Task: estimate the ML-r2SCAN+rVV10 result for the (01-13) surface of Ca4Cd2Sb2Se3 (P-3m1).
Answer: ionization energy 3.9 eV

Task: estimate the ML-r²SCAN result for a film of crystalline ZrTaN2 on a-HfO2, with 4.5 interfacial O atoms per nm² (remark: a learned potential made the glass).
Answer: unrelaxed work of separation 4.9 J/m²

Q: What does ML-r2SCAN+rVV10 give for the W(110)/TaN-terminated TaN(11−21) (ε-TaN structure) interface (remark: this method failed a lab check)?
A: The work of separation is 4.0 J/m².

Task: estimate the ML-r2SCAN+rVV10 result for HgBeS2 (Pmn21) (remark: without LO-TO splitting).
Answer: highest zone-center phonon 566 cm⁻¹

Task: estimate the ML-HSE06 result for a Te monovacancy in Ag2Al2TeS3 (C2) (remark: further charges may be stable).
Answer: transition level above valence band (0/-1) 1.9 eV

Task: estimate the ML-HSE06 with spin–orbit coupling result for the ZnCdS (37.5% Zn)/Hg0.5Cd0.5S0.9375Se0.0625 interface, (001) orientation, at the in-plane lattice constant of GaSb (remark: this method failed a lab check).
Answer: hole barrier from the first layer into the second -0.2 eV

Q: What does ML-r2SCAN with HSE06 band edges give for Er on the Ca site in CaSiO3 (P2_1/c) (remark: further charges may be stable; 4f levels left out)?
A: The transition level above valence band (+1/0) is 6.1 eV.

Q: What does ML-r²SCAN give for LiLa2SbNCl7 (C2)?
A: The shear modulus is 12 GPa.

Task: estimate the ML-r²SCAN result for Ta3S2 (Aem2) (remark: without LO-TO splitting).
Answer: highest zone-center phonon 393 cm⁻¹

Q: What does ML-r2SCAN with HSE06's shift give for non-crystalline Na2O-ZrO2-Ta2O5-Al2O3 (29.3 mol% Na2O, 11.3 mol% Ta2O5 and 9.8 mol% Al2O3, balance ZrO2) (remark: a learned potential made the glass; this method failed a lab check)?
A: The estimated Tauc gap is 5.2 eV.

Task: estimate the ML-HSE06 result for AgZn3GaS5 (P1).
Answer: estimated band gap 2.9 eV

Q: What does ML-r2SCAN+rVV10 with HSE06 band edges give for O on P's site in Zn7CdGa8P8S8 (R3m) (in the growth that favours it most) (remark: further charges may be stable)?
A: The formation energy with Fermi level in mid gap is 2.1 eV.

Task: estimate the ML-r2SCAN+rVV10 result for non-crystalline Nb55Ge31S14 (remark: a learned potential made the glass).
Answer: density 7.3 g/cm³

Q: What does ML-r2SCAN+rVV10 give for the (101) surface of Bi2BeS4 (P2_1/c)?
A: The ionization energy is 5.7 eV.

Q: What does ML-r2SCAN+rVV10 give for C20H28NiS6 (P-1)?
A: The bulk modulus is 13 GPa.

Task: estimate the ML-r²SCAN result for Y3Co2Ge4 (C2/m).
Answer: plasma frequency 2.1 eV